Estimated by a model fitted to DFT

Calculations on Ni_i-Co_i in 4H-SiC with estimated hybrid DFT (HSE06) yield a binding energy Eb ((Co_i-Ni_i)• formed from Co_i• + Ni_i×, positive means attraction) of 0.53 eV.
With surrogate hybrid DFT (HSE06), we obtain for Be_i-Sn_Ga in GaN (remark: shallow levels aren't counted) a (3+/1+) charge transition level above the VBM of 2.64 eV.
With ML-predicted hybrid DFT (HSE06), we obtain for Li_i-Y_Hf in monoclinic HfO2 [#14] (remark: shallow levels aren't counted) a (0/1−) charge transition level above the VBM of 5.58 eV.
Calculations on Al migration by the vacancy mechanism in ZrO2 [P21/c] (monoclinic, on Zr's site, paired with a vacancy of Zr, charge -5) with ML-estimated hybrid DFT (HSE06) yield a migration barrier of 2.36 eV.
Calculations on Si on Al's site next to Zr on Al's site in θ-Al2O3 [C2/m] with surrogate hybrid DFT (HSE06) (remark: shallow levels aren't counted) yield a (1−/2−) charge transition level above the VBM of 6.32 eV.